- ZrCd (Pm-3m, no. 221): ML-DFT-r2SCAN real part of the dielectric constant at a wavelength of 633 nm 2.5
- TaCuSi (Imma, no. 74): ML-DFT-r2SCAN real part of the dielectric constant at a wavelength of 633 nm 6.0